Machine-learning estimates, not calculations

| Crystal | Symmetry | System | Theory | Remark | Result |
|---|---|---|---|---|---|
| α-quartz SiO2 | - | Al_Si substitution next to zinc at a silicon site | surrogate HSE06 | shallow levels aren't counted | thermodynamic charge transition level (0/-1) from the valence band 1.7 eV |
| w-AlN | - | Sn in place of one Al atom next to Sr on the Al site | ML-HSE06 | shallow levels aren't counted | +2/+1 charge-state transition energy above the VBM 0.34 eV |
| zinc-blende GaP | - | P vacancy and As occupying one Ga site side by side | ML-HSE06 | shallow levels aren't counted | location of ε(+1/0) above the valence band edge 1.11 eV |
| monoclinic HfO2 | - | substitutional P on the O site next to the In-on-Hf substitution | ML-HSE06 | shallow levels aren't counted | location of ε(+2/-2) above the valence band edge 2.72 eV |
| zircon, ZrSiO4 | - | nearest-neighbour pair of Li at a site normally held by Si and Sn at a site normally held by Zr | ML-HSE06 | shallow levels aren't counted | transition level for -1/-2 relative to the VBM 2.31 eV |
| β-Ga2O3 | - | Mo-on-Ga substitution with Ca on the Ga sublattice as its nearest neighbour | estimated HSE06 | shallow levels aren't counted | transition level for +1/0 relative to the VBM 2.44 eV |
| wurtzite ZnO | P63mc | Cu_i defect and As occupying one O site side by side | ML-estimated HSE06 | shallow levels aren't counted | transition level above valence band (+3/+2) 0.3 eV |
| β-Si3N4 | - | B on Si's site next to N on Si's site | ML-HSE06 | shallow levels aren't counted | transition level above valence band (-5/-6) 5.74 eV |
| 4H-SiC | P63mc | La on C's site next to Ti on Si's site | estimated HSE06 | shallow levels aren't counted | (+3/+2) level measured from the valence band maximum 0.44 eV |
| cubic AlAs | - | Hf on Al's site next to interstitial Li | surrogate HSE06 | shallow levels aren't counted | +2/+1 level relative to the VBM 1.55 eV |
| rhombohedral perovskite LaAlO3 | - | Si at an Al site next to a Zn_La substitution | ML-estimated HSE06 | shallow levels aren't counted | 0/-2 ionization level above the VBM 4.96 eV |
| Hf0.5Zr0.5O2 in hafnia's polar orthorhombic form, with Hf and Zr in alternate (001) planes | - | extra Na atom between lattice sites and a single Hf vacancy on neighbouring sites | ML-HSE06 | shallow levels aren't counted | -1/-3 level relative to the VBM 1.71 eV |